Estimated by a model fitted to DFT

formula, symmetry, system, method, remark, result
beta-trisilicon tetranitride, P63/m, sulfur–hafnium complex (S(N)–Hf(Si)), ML-predicted HSE06 hybrid DFT, shallow levels aren't counted, charge-state transition level (−/2−) under the CBM 0.46 eV
monoclinic zirconium oxide, -, tungsten–scandium complex (W(Zr)–Sc(Zr)), estimated HSE06 hybrid DFT, shallow levels aren't counted, charge-state transition level (0/−) referenced to the VBM 3.74 eV
diamond cubic elemental silicon, -, zinc–cobalt complex (Zn(Si)–Co(Si)), estimated HSE06 hybrid DFT, -, pair binding energy (positive = bound) for Co(Si) (q = 0) + Zn(Si) (q = 0) → (Co(Si)-Zn(Si)) (q = 0) 1.43 eV
GaN, P63mc, "Co migration by the interstitial mechanism, wurtzite, charge +3", ML-r2SCAN meta-GGA, -, migration barrier 1.78 eV
wurtzite BeO, P63mc, B on Be's site next to Te on O's site, estimated HSE06 hybrid DFT, -, pair binding energy (positive = bound) for B(Be) (q = +1) + Te(O) (q = +2) → (B(Be)-Te(O)) (q = +3) 0.13 eV
4H-carborundum, P63mc, gallium–boron complex (Ga(C)–B(C)), ML-HSE06 hybrid DFT, -, pair binding energy (positive = bound) for B(C) (q = 0) + Ga(C) (q = +2) → (B(C)-Ga(C)) (q = +2) 1.22 eV
diamond-cubic germanium, -, nitrogen–tin complex (N(i)–Sn(Ge)), estimated HSE06 hybrid DFT, shallow levels aren't counted, charge-state transition level (0/−) referenced to the VBM 0.67 eV
rutile germanium oxide, -, germanium–manganese complex (Ge(i)–Mn(Ge)), ML-estimated HSE06 hybrid DFT, -, pair binding energy (positive = bound) for Mn(Ge) (q = -1) + Ge(i) (q = +2) → (Mn(Ge)-Ge(i)) (q = +1) 2.12 eV